# Machine-learning estimates

Calculations on KLi3Mn3VTe8 (R-3m, rhombohedral) with ML-r2SCAN+rVV10 yield a Pugh's ratio B/G of 2.09.